According to ML-r2SCAN+rVV10, amorphous Ge33Ga21Si46 (remark: a learned potential made the glass) has a formation energy of 0.1 eV/atom.
According to ML-DFT-r2SCAN, Ag1 Au14 Bi2 Pd14 (space group #160) has a formation energy of -0.1 eV per atom.